Properties predicted by machine learning for real and hypothetical materials (not simulated directly).

With ML-DFT-r2SCAN, we obtain for Mg12Nd2P7 [P-6] a single-crystal elastic constant C13 of 38 GPa.
With ML-DFT-r2SCAN, we obtain for ordered Nb3Sn0.75Ge0.25 [Pmmm] a N(EF) with SOC of 1.34 per eV per atom.